hexagonal Ni₆V₂O₉ (P6₃mc, hexagonal) | ML-r²SCAN+U | estimated band gap 1.23 eV
monoclinic LaIn₃Se₆ (P2₁/m, monoclinic) | ML-r²SCAN+rVV10 | estimated band gap 0.76 eV
tetragonal Ca₂MnPt₃Ge₄ (P4̄m2, tetragonal) | ML-DFT (r2SCAN) | estimated band gap 0.00 eV
orthorhombic LaCo₂Zn₃ (Cmcm, orthorhombic) | ML-DFT (r2SCAN) | estimated band gap 0.00 eV
rhombohedral U₂Eu₁₇H₃ (R3̄m, rhombohedral) | ML-DFT (r2SCAN) | estimated band gap 0.00 eV
tetragonal Na₈HgTe₄ (P4/mmm, tetragonal) | ML-r²SCAN+rVV10 | estimated band gap 1.42 eV
monoclinic Li₂MgBeTl₂I₈ (Cm, monoclinic) | ML-r²SCAN+U+rVV10 | estimated band gap 3.39 eV
rhombohedral La₅V₃O₇Se₆ (R3̄m, rhombohedral) | ML-DFT (r2SCAN) | estimated band gap 0.00 eV